| Crystal | Method | Remark | ΔEf [eV/atom] |
|---|---|---|---|
| B11C3Ta86 glass | ML-r2SCAN | a learned potential made the glass | 0.02 |
| amorphous Si0.56B0.26P0.18O1.96 | ML-r²SCAN+rVV10 | a learned potential made the glass | -2.72 |
| amorphous Cu5H12Mn63Si20 (2.643 g/cm3) | ML-r²SCAN+rVV10 | a learned potential made the glass | 0.17 |
| amorphous As59Ge32S9 | ML-r²SCAN+rVV10 | a learned potential made the glass | 0.05 |
| amorphous Al23H18N59 (2.031 g/cm3) | ML-r²SCAN+rVV10 | a learned potential made the glass | -0.72 |
| amorphous H35O9Si56 (1.886 g/cm3) | ML-r²SCAN+rVV10 | a learned potential made the glass | -0.23 |
| amorphous Si0.84B0.16OxNy (N/(N+O) = 0.6) | ML-r²SCAN+rVV10 | a learned potential made the glass | -1.68 |
| amorphous As42Ge35Te23 | ML-r²SCAN+rVV10 | a learned potential made the glass | 0.10 |